Surrogate-model predictions for real and hypothetical materials (not calculations)

Formula & Space group & Theory & Remark & Result \\
\hline
LaY3Ru & P63/mmc & ML-r2SCAN meta-GGA & - & P(E_F) 2 % \\
Mn2Al3Si2B8Rh & Cmcm & ML-r2SCAN meta-GGA & - & 11 component of the elastic stiffness tensor in Voigt notation 409 GPa \\
Ni3ZnAl4 & P4/mmm & ML-r2SCAN meta-GGA & - & Young's modulus E 177 GPa \\
NiAl(110)–Sr-terminated SrSnO3(010) interface & - & ML-r2SCAN+rVV10 & this method failed a lab check & contact angle 119 ° \\
K2As3Se5S3 & P21/c & ML-r2SCAN+rVV10 & - & n-type DOS effective mass 2.1 m₀ \\
Ti2Mg2In & C2/m & ML-r2SCAN meta-GGA & - & ρ × λ (best axis) 24 ×10⁻¹⁶ Ω m² \\
Y5PtAg2 & Pbam & ML-r2SCAN meta-GGA & - & Debye temperature θ_D 187 K \\
PbY2Si2S8 & Cc & ML-r2SCAN meta-GGA & - & largest squared electromechanical coupling factor for thickness-shear vibration 9 % \\